Surrogate-model predictions

## TaS2(0001) (P6_3/mmc) on top of Ni3Se2(01-12) (R32)
ML-estimated r2SCAN+rVV10 results
ideal work of separation: 0.34 J m-2

## R-3m CdCN2(01-12) on P21 HfZrO4(001) [ferroelectric hafnia (100)]
ML-estimated r2SCAN+rVV10 results
ideal work of separation: 0.99 J m-2

## KNdS2(0001) (R-3m) on top of MgO2H2(0001) (P-3m1)
ML-estimated r2SCAN+rVV10 results
ideal work of separation: 0.26 J m-2

## Fd-3m SrPd2(111) on Fm-3m Pd(100)
ML-estimated r2SCAN+rVV10 results
ideal work of separation: 2.59 J m-2

## Na(110) deposited on NaCl(110)
ML-estimated r2SCAN+rVV10 results
remark: this method failed a lab check: a work of adhesion's change between two substrates
ideal work of separation: 0.33 J m-2

## MgB2(10-11) (P6/mmm) on top of PbTiO3(100) (P4mm)
ML-estimated r2SCAN+rVV10 results
remark: this method failed a lab check: work of separation
ideal work of separation: 1.76 J m-2

## Ti2AlN(0001) (P6_3/mmc) on top of NiPS3(001) (C2/m)
ML-estimated r2SCAN+rVV10 results
remark: this method failed a lab check: work of separation
ideal work of separation: 3.3 J m-2

## ErSb(100) (Fm-3m) on top of GaO2H(100) (Pnma)
ML-estimated r2SCAN+rVV10 results
remark: this method failed a lab check: work of separation
ideal work of separation: 0.83 J m-2

## Zn(0001) (P6_3/mmc) on top of Pb(100) (Fm-3m)
ML-estimated r2SCAN+rVV10 results
ideal work of separation: 0.93 J m-2

## InP(110) (F-43m) on top of SrSnO3(001) (Pnma)
ML-estimated r2SCAN+rVV10 results
ideal work of separation: 1.44 J m-2

## NbGa3(101) (I4/mmm) on top of TiGe2(010) (Fddd)
ML-estimated r2SCAN+rVV10 results
ideal work of separation: 2.6 J m-2

## R-3m TlBiTe2(10-14) on P-3m1 AgScSe2(10-10)
ML-estimated r2SCAN+rVV10 results
ideal work of separation: 0.46 J m-2

## HfB2(11-20) (P6/mmm) on top of TlI(010) (Cmcm)
ML-estimated r2SCAN+rVV10 results
remark: this method failed a lab check: work of separation
ideal work of separation: 1.13 J m-2

## V2AlC(0001) (P6_3/mmc) on top of VB2(10-11) (P6/mmm)
ML-estimated r2SCAN+rVV10 results
ideal work of separation: 5.25 J m-2

## Zr5Si3(10-10) (P6_3/mcm) on top of Co2MnSi(110) (Fm-3m)
ML-estimated r2SCAN+rVV10 results
ideal work of separation: 3.91 J m-2

## Nb2AlC(0001) (P6_3/mmc) on top of Sn(100) (I4_1/amd)
ML-estimated r2SCAN+rVV10 results
ideal work of separation: 3.35 J m-2

## CrB4(001) (Pnnm) on top of Cr2AlC(0001) (P6_3/mmc)
ML-estimated r2SCAN+rVV10 results
ideal work of separation: 5.39 J m-2

## TaN(10-10) (P-62m) on top of MoO2(001) (P4_2/mnm)
ML-estimated r2SCAN+rVV10 results
ideal work of separation: 3.11 J m-2

## Fm-3m Li2Te(110) on I-42m Cu2CdSnTe4(101)
ML-estimated r2SCAN+rVV10 results
ideal work of separation: 0.55 J m-2

## Hf5Te4(110) (I4/m) on top of Cu2GeS3(010) (Cc)
ML-estimated r2SCAN+rVV10 results
remark: this method failed a lab check: work of separation
ideal work of separation: 1.04 J m-2

## MoTe2(001) (P2_1/m) on top of NbGa3(101) (I4/mmm)
ML-estimated r2SCAN+rVV10 results
ideal work of separation: 0.95 J m-2

## Fm-3m Cu(100) on I-42d CuPN2(110)
ML-estimated r2SCAN+rVV10 results
remark: this method failed a lab check: work of separation
ideal work of separation: 2.09 J m-2

## ScNi2(111) (Fd-3m) on top of MoO2(100) (P2_1/c)
ML-estimated r2SCAN+rVV10 results
ideal work of separation: 3.02 J m-2

## TeO2(101) (P4_12_12) on top of BaCl2(100) (Pnma)
ML-estimated r2SCAN+rVV10 results
ideal work of separation: 0.6 J m-2